Note: every value here is a machine-learned estimate of the named method's result; none was calculated or measured. Some random noise has been added.

The entry for the first-neighbour pair formed by an extra B atom between lattice sites and the Co-on-Mo substitution in MoS2 (P63/mmc) records the surrogate HSE06 defect-pair binding energy (all species neutral, positive for attraction) as about 3.2 eV.
We report the surrogate HSE06 neutral complex binding energy for Se occupying one O site paired with Co occupying one Ce site at nearest-neighbour distance in fluorite CeO2 as about 2.78 eV.
In surrogate HSE06, the neutral binding energy (referenced to the two isolated neutral defects, positive if pairing is favoured) associated with hafnon, HfSiO4 containing the O vacancy and Br at a site normally held by O as nearest neighbours is about 1.41 eV.
For the binding energy for a complex of substitutional Ag on the B site and interstitial Mn at nearest-neighbour separation in cubic BN (remark: all defects neutral), the surrogate HSE06 value is 4.4 eV.
The surrogate HSE06 value of the defect-pair binding energy for the first-neighbour pair formed by a vacancy left by a missing Se atom and C on the Se sublattice in ZnSe (F-43m) (remark: all defects neutral) is 2.9 eV.
